1. Pt with I in solid solution (900 K): ML-r2SCAN free energy of solute segregation to grain boundaries -0.96 eV